Estimates, from a fitted model

# ML-estimated Debye temperature [K]; ML-estimated bulk modulus [GPa]
Y₀.₃Al₀.₇B₂Fe₃ | 608 196
ScOs₃P₂ | 342 252
hexagonal ZrNiP [No. 189] | 433 169
Sb₁₂Pd₄Au | 215 90
DyOsSi₃ | 360 144
Pt3GeTi | 249 208
Ta₂Si₂V₂ | 447 211
cubic Li₆Y₁₁.₅₂InSb₀.₄₈ [No. 204] | 239 37.1
EuTa₂Ir₂ | 215 159
MgSb | 248 42.1
Hg₀.₃₉Zn₀.₆₁Te | 179 46.0
Ir₀.₈₇₃₆Rh₀.₀₃₆₄Se₂ | 246 117
iron monoantimonide | 315 84
TaS₁.₈₉Te₀.₁₁ | 236 54
SrCu₂As₁.₆₅Sb₀.₃₅ | 227 63
GdIn4Ni | 225 73
MgH₃N | 616 36.0
BaSi₂Pd₂ | 262 65
NdZn₃Rh₂ | 279 114
ScZr₄O₄ | 489 176
BaPdV₀.₇₅As₁.₂₅ | 241 68
Sr₂Mg₈SiSn₄ | 331 43.4
Ir₂Sn₃S₃ | 290 118
EuFe₂ | 248 81
TmIn₂Ni₂ | 244 99
Sb₀.₂Pt₀.₈ | 191 209
SbPtGe3 | 275 111
B₂P | 987 148
DyGa₂Ir₃ | 317 198
NbCu2Ga | 297 149
TaAg₄ | 226 127
CaY2CuO5 | 466 130